Approximate values: calculated results with some random noise added.

The table lists the approximate r2SCAN+rVV10 with HSE06 band edges hole barrier from the lower sheet into the upper for a bilayer with zirconium triselenide on top of indium monoselenide (remark: this method failed a lab check: barrier for holes) as about -0.97 eV.
In this work, the hole barrier from the lower sheet into the upper for a bilayer with tungsten sulfoselenide on top of zirconium disulfide (remark: this method failed a lab check: barrier for holes) at the approximate r2SCAN+rVV10 with HSE06 band edges level is -0.76 eV.
Result for a bilayer with bismuth triiodide on top of indium monoselenide (remark: this method failed a lab check: barrier for holes), approximate r2SCAN+rVV10 with HSE06 band edges level, hole barrier from the lower sheet into the upper: -0.3 eV.
For the hole barrier from the lower sheet into the upper of a bilayer with zirconium diselenide on top of W0.75Mo0.25Te2 (remark: unreliable, as it has next to no gap; this method failed a lab check: barrier for holes), approximate r2SCAN+rVV10 with HSE06 band edges yields 0.9 eV.
Within the approximate r2SCAN+rVV10 with HSE06 band edges approximation, the hole barrier from the lower sheet into the upper for a bilayer with lanthanum oxychloride on top of WSTe (remark: this method failed a lab check: barrier for holes) takes the value 3.5 eV.
As for a bilayer with gallium selenide on top of WTeS (remark: this method failed a lab check: barrier for holes), the hole barrier from the lower sheet into the upper with approximate r2SCAN+rVV10 with HSE06 band edges comes out at 0.53 eV.
Q: What is the approximate r2SCAN+rVV10 with HSE06 band edges hole barrier from the lower sheet into the upper for WS2 on HgI2 (remark: this method failed a lab check: barrier for holes)? A: -0.4 eV.
The approximate r2SCAN+rVV10 with HSE06 band edges result for the hole barrier from the lower sheet into the upper of a bilayer with cadmium bromide on top of W0.25Mo0.75Se2 (remark: this method failed a lab check: barrier for holes) is about 2.44 eV.
